Estimates for ideal, clean interfaces

[ML-r2SCAN+rVV10] Cr2AlC(0001)/ScAs(100) interface: work of separation = 3.04 J m-2
[ML-r2SCAN+rVV10] NiB(010)/WC(10-11) interface: work of separation = 3.78 J m-2
[ML-r2SCAN+rVV10] Cmcm TiSi2(010) on Pa-3 PtP2(100) (remark: this method failed a lab check: work of separation): work of separation = 2.87 J m-2
[ML-r2SCAN+rVV10] K2PtCl4(001)/BaTe(100) interface: work of separation = 0.16 J m-2
[ML-r2SCAN+rVV10] RuO2(100)/SrNb2O6(010) interface (remark: this method failed a lab check: work of separation): work of separation = 1.29 J m-2
[ML-r2SCAN+rVV10] VRh3(100)/NbB2(0001) interface: work of separation = 6 J m-2
[ML-r2SCAN+rVV10] AlTi4N3(0001)/ScGe2(010) interface: work of separation = 4.55 J m-2
[ML-r2SCAN+rVV10] CdO(100)/AgAlTe2(101) interface: work of separation = 1.11 J m-2
[ML-r2SCAN+rVV10] Nb3Sn(110)/NdAlO3(11-20) interface (remark: this method failed a lab check: work of separation): work of separation = 2.37 J m-2
[ML-r2SCAN+rVV10] Cmcm Pd3S(001) on Pm-3m ThTe(110): work of separation = 3.33 J m-2
[ML-r2SCAN+rVV10] NiSb2(010)/CaCO3(10-14) interface (remark: this method failed a lab check: work of separation): work of separation = 0.32 J m-2
[ML-r2SCAN+rVV10] BaO(100)/AgGaS2(110) interface: work of separation = 0.72 J m-2
[ML-r2SCAN+rVV10] Pm-3m VIr3(111) on C2/m Lu2Si2O7(110) (remark: this method failed a lab check: work of separation): work of separation = 1.32 J m-2
[ML-r2SCAN+rVV10] tetragonal MoO2(100)/Rb2HgO2(101) interface (remark: this method failed a lab check: work of separation): work of separation = 0.37 J m-2
[ML-r2SCAN+rVV10] film of Ce(111) on B-ended MgB2(0001) (remark: this method has passed no lab check, and failed one on pairs that react): work of separation = 5.4 J m-2
[ML-r2SCAN+rVV10] CoSi2(111)/BaS(100) interface (remark: this method failed a lab check: work of separation): work of separation = 0.75 J m-2
[ML-r2SCAN+rVV10] MoN(10-10)/SrMg(110) interface: work of separation = 2.19 J m-2
[ML-r2SCAN+rVV10] CoAl(110)/V3Si(110) interface: work of separation = 4.62 J m-2
[ML-r2SCAN+rVV10] I4/mcm CoSn2(100) on R-3 CaSnO3(01-12) (remark: this method failed a lab check: work of separation): work of separation = 1.08 J m-2
[ML-r2SCAN+rVV10] NdPt2(110)/Zr5Si3(10-10) interface: work of separation = 4.12 J m-2
[ML-r2SCAN+rVV10] LaPb3(111)/FePt(101) interface: work of separation = 2.4 J m-2
[ML-r2SCAN+rVV10] SrTl(110)/GaAs(110) interface (remark: this method failed a lab check: work of separation): work of separation = 1.32 J m-2
[ML-r2SCAN+rVV10] Ni3Si(110)/BaBr2(001) interface (remark: this method failed a lab check: work of separation): work of separation = 0.95 J m-2
[ML-r2SCAN+rVV10] cubic TaN(100)/LiF(100) interface (remark: this method failed a lab check: work of separation): work of separation = 0.57 J m-2